Estimates for ideal, clean interfaces

Task: estimate the ML-predicted r2SCAN+rVV10 result for P42/n Zr3Ge(100) on F-43m GaAs(100) (remark: this method failed a lab check: work of separation).
Answer: separation work 3.3 J/m^2

Task: estimate the ML-predicted r2SCAN+rVV10 result for rhombohedral LaAlO3(01-12) on KPrO2(10-14).
Answer: separation work 1.11 J/m^2

Task: estimate the ML-predicted r2SCAN+rVV10 result for HfSiO4(100) with a Ni(001) overlayer (remark: this method failed a lab check: a work of adhesion's change between two substrates).
Answer: ideal work of separation (W_sep) 1.26 J/m^2

Q: What does ML-predicted r2SCAN+rVV10 give for Co2MnSi(111) on Ti2O(0001)?
A: The separation work is 4.88 J/m^2.

Q: What does ML-predicted r2SCAN+rVV10 give for NiMnSb(100) on Pt(100)?
A: The separation work is 4.34 J/m^2.

Task: estimate the ML-predicted r2SCAN+rVV10 result for CoSi2(111) on Ge2Sb2Te5(0001) (remark: this method failed a lab check: work of separation).
Answer: separation work 0.54 J/m^2

Task: estimate the ML-predicted r2SCAN+rVV10 result for LaB6(111) on CaSnF6(11-20) (remark: this method failed a lab check: work of separation).
Answer: separation work 0.68 J/m^2

Q: What does ML-predicted r2SCAN+rVV10 give for LaRh2(100) on WO3(001) (remark: this method failed a lab check: work of separation)?
A: The separation work is 2.64 J/m^2.

Q: What does ML-predicted r2SCAN+rVV10 give for Sr2Ru3O10(10-1) on SiS2(110) (remark: this method failed a lab check: work of separation)?
A: The separation work is 0.27 J/m^2.

Q: What does ML-predicted r2SCAN+rVV10 give for Na(110) on SnO(001) (remark: this method failed a lab check: work of separation)?
A: The separation work is 0.35 J/m^2.

Q: What does ML-predicted r2SCAN+rVV10 give for Pm-3m TbMg(100) on Pnma BaI2(100) (remark: this method failed a lab check: work of separation)?
A: The separation work is 1 J/m^2.

Q: What does ML-predicted r2SCAN+rVV10 give for NdTe(100) on Ta(110)?
A: The separation work is 2.14 J/m^2.

Task: estimate the ML-predicted r2SCAN+rVV10 result for Nb3Au(100) on Pd7Se2(10-1).
Answer: separation work 4.12 J/m^2

Q: What does ML-predicted r2SCAN+rVV10 give for KErTe2(10-14) on RbCaF3(110)?
A: The separation work is 0.7 J/m^2.

Q: What does ML-predicted r2SCAN+rVV10 give for Ru2Si(010) on DyH2(110)?
A: The separation work is 2.64 J/m^2.

Task: estimate the ML-predicted r2SCAN+rVV10 result for Os(0001) on RuB2(001).
Answer: separation work 4.26 J/m^2

Q: What does ML-predicted r2SCAN+rVV10 give for VIr3(111) on B6As(0001) (remark: this method failed a lab check: work of separation)?
A: The separation work is 4.3 J/m^2.

Q: What does ML-predicted r2SCAN+rVV10 give for Fm-3m Cu(100) on Fm-3m PbSe(100) (remark: this method failed a lab check: work of separation)?
A: The separation work is 1.36 J/m^2.

Q: What does ML-predicted r2SCAN+rVV10 give for Immm CsO(010) on P4mm PbTiO3(100)?
A: The separation work is 1.42 J/m^2.

Task: estimate the ML-predicted r2SCAN+rVV10 result for FeAl6(001) on Ti3Se4(10-10).
Answer: separation work 1.53 J/m^2

Q: What does ML-predicted r2SCAN+rVV10 give for In(101) on CsAgO(100) (remark: this method failed a lab check: work of separation)?
A: The separation work is 0.51 J/m^2.

Q: What does ML-predicted r2SCAN+rVV10 give for AuSn4(010) on Ca4Bi2O(001) (remark: this method failed a lab check: work of separation)?
A: The separation work is 0.83 J/m^2.

Q: What does ML-predicted r2SCAN+rVV10 give for ScRh3(111) on AlPO4(0001) (remark: this method failed a lab check: work of separation)?
A: The separation work is 1.86 J/m^2.

Task: estimate the ML-predicted r2SCAN+rVV10 result for Pm-3m Cu3Au(100) on I-42d AgInSe2(101) (remark: this method failed a lab check: work of separation).
Answer: separation work 1.63 J/m^2

Task: estimate the ML-predicted r2SCAN+rVV10 result for Cr5B3(001) on K3OI(100) (remark: this method failed a lab check: work of separation).
Answer: separation work 2.1 J/m^2

Task: estimate the ML-predicted r2SCAN+rVV10 result for trigonal GeO2(10-10) on BaMgF4(010).
Answer: separation work 0.83 J/m^2

Q: What does ML-predicted r2SCAN+rVV10 give for TiAl(101) on LaGaO3(100) (orthorhombic perovskite structure) (remark: this method failed a lab check: a work of adhesion's change between two substrates)?
A: The ideal work of separation (W_sep) is 2.43 J/m^2.

Q: What does ML-predicted r2SCAN+rVV10 give for Ag(100) on CaAl4O7(110) (remark: this method failed a lab check: work of separation)?
A: The separation work is 1.09 J/m^2.

Task: estimate the ML-predicted r2SCAN+rVV10 result for Fm-3m Ag(110) on R-3m B6As(10-11) (remark: this method failed a lab check: work of separation).
Answer: separation work 1.68 J/m^2

Q: What does ML-predicted r2SCAN+rVV10 give for Al(001) on Zr-ended SrZrO3(010) (orthorhombic perovskite structure) (remark: this method failed a lab check: a work of adhesion's change between two substrates)?
A: The ideal work of separation (W_sep) is 1.21 J/m^2.

Q: What does ML-predicted r2SCAN+rVV10 give for W(110) on ZnF2(100) (rutile structure) (remark: this method has passed no lab check, and failed one on pairs that react)?
A: The ideal work of separation (W_sep) is 1.61 J/m^2.

Q: What does ML-predicted r2SCAN+rVV10 give for CuPd(110) on YF3(010) (β-YF3 structure) (remark: this method failed a lab check: a work of adhesion's change between two substrates)?
A: The ideal work of separation (W_sep) is 0.46 J/m^2.